A machine-learned model estimated all of the following values to approximate the stated functional; they are not calculations or measurements. Some random noise has been added.

Within ML-estimated r2SCAN+rVV10, the work of separation (relaxed, with the impurity staying on whichever surface gives the lower energy) for Cu(111) in contact with Ti$_{2}$N(111) across an interface containing S at a coverage of 0.64 ML (remark: this method has passed no lab check, and failed one on pairs that react) comes to 1.61 J/m2.
The value we adopt for the ML-estimated r2SCAN+rVV10 relaxed separation work of a film of Cd(0001) on TiO2-terminated BaTiO$_{3}$(001) with 1.1e15 S atoms per square centimetre at the interface (remark: this method failed a lab check: a work of adhesion's change between two substrates) is about 0.5 J/m2.
ML-estimated r2SCAN+rVV10 predicts the work of separation (relaxed, with the impurity staying on whichever surface gives the lower energy) for the Ga(010)-on-MgF$_{2}$(110) interface carrying 11.0 atoms/nm² of Cl (remark: this method failed a lab check: a work of adhesion's change between two substrates) to be 0.36 J/m2.
According to ML-estimated r2SCAN+rVV10, the relaxed separation energy per unit area for the W(110)/polar orthorhombic hafnia-type ZrO$_{2}$(110) junction incorporating Cl at 0.55 monolayer coverage (remark: this method failed a lab check: a work of adhesion's change between two substrates) equals about 0.5 J/m2.
